Estimated by a model fitted to DFT

crystal; symmetry; system; theory; remark; acceptor level (0/-1) above Ev [eV]
monoclinic HfO2; P21/c, monoclinic; Sc-Fe pair (Sc_Hf–Fe_i); ML-DFT-HSE06; shallow levels aren't counted; 3.93